{"compound": "rhombohedral Cs₃ZnMg₂Cl₉", "space_group": "R3m", "method": "ML-r²SCAN+U+rVV10 shifted to the HSE06 gap", "real part of the refractive index for E ∥ c at 589 nm": 1.8}
{"compound": "trigonal HfCuO₃F₉", "space_group": "P3m1", "method": "ML-r²SCAN shifted to the HSE06 gap", "real part of the refractive index for E ∥ c at 589 nm": 2.0}